Summary
MnSi2P4 [R-3m]
ML-estimated heat conductivity: 5.4 W/(m K)
Summary
Cu0.75Ag0.2InTe1.88S0.12
ML-estimated heat conductivity: 0.341 W/(m K)
Summary
Rb2YLuH8
ML-estimated heat conductivity: 6.5 W/(m K)
Summary
SrRhSbO6
ML-estimated heat conductivity: 2.89 W/(m K)